# A fitted model's guesses for possibly hypothetical materials

compound	theory	remark	static dielectric constant ε_0
amorphous Hf₀.₅₅Al₀.₂₉Y₀.₁₆O₀.₂₄N₁.₀₂	ML-DFT-r2SCAN	a learned potential made the glass	20.8